Calculated results with some random noise added

approximate HSE06 run on ZnTe, P substituting for Te neighboring P substituting for Te finished: binding energy (positive if they attract) (P_Te(-1) + P_Te(-1) + 3 h⁺ → P_Te–P_Te(+1)) = 0.51 eV
approximate HSE06 run on ZrHfO4 (Pc), O vacancy neighboring the O vacancy, ordered arrangement of the alloy atoms finished: transition level above valence band (+1/0) = 4.26 eV
approximate HSE06 run on alpha-Al2O3 (R-3c), Ca on Al's site next to F on O's site finished: transition level above valence band (+1/0) = 0.74 eV
approximate HSE06 run on ZnO, O vacancy neighboring the O vacancy finished: binding energy (positive if they attract) (v_O(0) + v_O(0) → v_O–v_O(0)) = 0.1 eV
approximate HSE06 run on monoclinic HfO2 (P21/c), Ca on Hf's site next to Y on Hf's site (remark: the host may rearrange around Ca_Hf–Y_Hf(-1)) finished: transition level below conduction band (-1/-3) = 3.55 eV
approximate HSE06 run on hexagonal BN, B-on-N antisite defect neighboring Be substituting for B finished: transition level above valence band (0/-1) = 3.59 eV
approximate HSE06 run on wurtzite GaN (P63mc), Mn on Ga's site next to interstitial N finished: binding energy (positive if they attract) (Fermi level at the conduction band's bottom) = 0.72 eV
approximate HSE06 run on AlN, C substituting for N neighboring the N vacancy finished: transition level above valence band (-1/-2) = 4.93 eV
approximate HSE06 run on 2H-WS2 (P63/mmc), O substituting for S neighboring the W vacancy finished: binding energy (positive if they attract) (Fermi level at the valence band's top) = 0.4 eV
approximate HSE06 run on zircon-type HfSiO4, La substituting for Hf neighboring a Si-on-Hf antisite defect finished: transition level above valence band (-1/-2) = 5.41 eV
approximate HSE06 run on diamond (C), substitutional B impurity neighboring a substitutional Ge impurity finished: transition level above valence band (0/-1) = 1.56 eV
approximate HSE06 run on β-Ga2O3, Cl substituting for O neighboring Zn substituting for Ga finished: binding energy (positive if they attract) (Cl_O(+1) + Zn_Ga(+1) → Cl_O–Zn_Ga(+2)) = 0.16 eV
approximate HSE06 run on hexagonal La2O3 (P-3m1), Al substituting for La neighboring Sr substituting for La finished: transition level above valence band (0/-1) = 0.85 eV
approximate r2SCAN run on Ir, diffusion of interstitial O finished: migration barrier (in all three dimensions) = 2.47 eV
approximate HSE06 run on wurtzite BeO (P63mc), Li on Be's site next to a vacancy of Be (remark: Li_Be–v_Be can rearrange into a lower defect) finished: binding energy (positive if they attract) (between neutral defects) = 0.93 eV
approximate r2SCAN run on Mo, Mo-vacancy-assisted migration of Mo-site Cr finished: migration barrier (in all three dimensions) = 0.97 eV
approximate r2SCAN run on Ti (P63/mmc), vanadium migration by the vacancy mechanism, hcp, on Ti's site, paired with a vacancy of Ti (remark: The search reached its limit of time before it had tried every likely hop, so a lower path is likelier than usual) finished: migration barrier (in all three dimensions) = 1.02 eV
approximate HSE06 run on 4H-SiC, Mg substituting for Si neighboring interstitial C (remark: Mg_Si–C_i(+2) can rearrange into a lower defect; Mg_Si–C_i can rearrange into a lower defect) finished: binding energy (positive if they attract) (Mg_Si(0) + C_i(+2) → Mg_Si–C_i(+2)) = 2.56 eV
approximate HSE06 run on bixbyite In2O3 (Ia-3), Ga substituting for In neighboring the In vacancy finished: transition level above valence band (-1/-3) = 2.08 eV
approximate r2SCAN run on ZrO2 (P21/c), Zr-vacancy-assisted migration of Zr-site Al, monoclinic, q=-5 (remark: The guest and the vacancy have formal charges of one sign, so they may repel, and be kept together only by the definition) finished: migration barrier (along [0 0 1]) = 1.61 eV
approximate HSE06 run on cubic Y2O3 (Ia-3), Al substituting for Y neighboring Hf substituting for Y finished: binding energy (positive if they attract) (Fermi level at mid-gap) = 0.34 eV
approximate HSE06 run on Ge, vacancy neighboring a H interstitial finished: transition level above valence band (-1/-2) = 0.7 eV
approximate r2SCAN run on MgO, diffusion of interstitial As, q=-1 finished: migration barrier (in all three dimensions) = 1.2 eV
approximate HSE06 run on rhombohedral LaAlO3 (R-3c), N on O's site next to N on O's site finished: transition level above valence band (+4/+3) = 1.56 eV
approximate HSE06 run on Si, substitutional B impurity neighboring a C interstitial finished: binding energy (positive if they attract) (B_Si(-1) + C_i(0) → B_Si–C_i(-1)) = 1.15 eV
approximate HSE06 run on ZrSiO4 (I41/amd), N substituting for O (remark: the host may rearrange around N_O(+4)) finished: transition level above valence band (+4/+2) = 1.13 eV
approximate HSE06 run on InGaZnO4 (P2/m), In vacancy, an ordered alloy (remark: the host may rearrange around v_In(0)) finished: transition level above valence band (0/-2) = 1.4 eV
approximate r2SCAN run on Pt, diffusion of interstitial C finished: migration barrier (in all three dimensions) = 1 eV
approximate HSE06 run on tetragonal GeO2, Al substituting for Ge neighboring As substituting for Ge finished: binding energy (positive if they attract) (between neutral defects) = 3.52 eV
approximate HSE06 run on 2H-MoS2 (P63/mmc), Ta substituting for Mo neighboring the S vacancy finished: binding energy (positive if they attract) (between neutral defects) = 0.12 eV
approximate HSE06 run on β-Si3N4, Si-on-N antisite defect neighboring Ti substituting for Si finished: binding energy (positive if they attract) (between neutral defects) = 1.65 eV